Rough figures, taken from calculations and perturbed at random.

The approximate r2SCAN (VASP, relaxed) prediction for the segregation energy relative to the bulk of substitutional B on Si site 2 (1 Ge and 3 Si neighbors) in layer 3 of the a-Ti0.33(Si,Ge)0.67/Si0.5Ge0.5 interface (sample 4) is about -0.38 eV.
The approximate hybrid DFT (HSE06) value of the energy of the highest-lying transition state in which the impurity atom moves for vacancy-mediated Ga diffusion on the Zn sublattice in zinc-blende ZnS (F-43m, q = -1) is about 1.6 eV.
Based on approximate DFT (r2SCAN), the impurity energy at the interface relative to the Ge interior for Ge on (001)-oriented Si0.25Ge0.75 with In occupying Ge or Si lattice sites at the interface (1.59×10¹⁴ per cm²) (remark: the alloy is an ordered stand-in) is estimated at about 0.05 eV.
According to approximate HSE06+SOC, the Ev(InAs0.5625P0.4375) - Ev(InAs0.3125P0.6875) for the interface of InP0.4375As0.5625 with InP0.6875As0.3125, strained to InP (110) equals about 0.21 eV.
The approximate HSE06+SOC prediction for the Ev(InP) - Ev(In0.75Al0.25As) of InP/In0.75Al0.25As on InP0.9375Sb0.0625(001) is -0.49 eV.
Density functional theory with approximate DFT (r2SCAN) puts the W_sep (unrelaxed) for crystalline Ru3Ti on amorphous ZrO2 with 4.5 O/nm² between them (remark: a learned potential made the glass) at 3.76 J/m2.
We consider the Se-on-Si defect in atomic layer 2 (site 1, next to 4 Si atoms) of the Si/amorphous Co0.50Si0.50 junction, sample 2, for which the approximate r2SCAN (VASP, relaxed) change in electron Schottky barrier height is about -0.6 eV.
Result for a complex of a Ge-site vacancy and an O interstitial (V_{Ge}–O_{i}) in zinc-blende SiGe (an ordered alloy) (remark: v_Ge–O_i can rearrange into a lower defect; v_Ge(0) can rearrange into a lower defect), approximate hybrid DFT (HSE06) level, binding energy (energy released on pairing) for neutral defects: 2.68 eV.
For a selenium divacancy (V_{Se}–V_{Se}) in ZnSe, we find the approximate hybrid DFT (HSE06) (2+/4+) defect level below the bottom of the conduction band to be 1.8 eV.
Approximate HSE06+SOC puts the Ec(Al0.5Ga0.5Sb) - Ec(AlAs0.0625Sb0.9375) for the interface of AlSb0.9375As0.0625 with Ga0.5Al0.5Sb, strained to InAs (110) at -0.02 eV.
For the shift of the VBO and CBO (AlN − GaN) for interfacial Fe occupying Al or Ga lattice sites in the AlN/GaN(0001) heterostructure (2.85×10¹⁴ per cm²), the approximate hybrid DFT (HSE06) value is -0.07 eV.
The approximate hybrid DFT (HSE06) functional places the binding energy (energy released on pairing) for neutral defects for a complex of Mg substituting for Ga and Si substituting for As (Mg_{Ga}–Si_{As}) in GaAs at about -0.6 eV.
According to approximate hybrid DFT (HSE06), the (3-/2-) defect level above the top of the valence band for P on S's site next to Ti on Mo's site in 2H-MoS2 (P63/mmc) (remark: P_S–Ti_Mo(-3) may not be converged) equals 1.17 eV.
Approximate DFT (r2SCAN) predicts the three-dimensional migration energy for Cl diffusing interstitially in bixbyite Y2O3 (Ia-3, q = +1) to be 1.3 eV.
The short answer is that the approximate r2SCAN+rVV10 with HSE06 band edges Ec(Mg(OH)2) - Ec(SnS) for a bilayer with Mg(OH)2 on top of SnS is about 2.19 eV.
For Ar diffusing interstitially in GaSb (q = 0), the approximate DFT (r2SCAN) three-dimensional migration energy is 1.12 eV.
In this work, the binding energy (energy released on pairing) for neutral defects for Hf on Ga's site next to a vacancy of Ga in beta-Ga2O3 (C2/m) (remark: Hf_Ga–v_Ga can rearrange into a lower defect; v_Ga can rearrange into a lower defect) at the approximate hybrid DFT (HSE06) level is 3.6 eV.
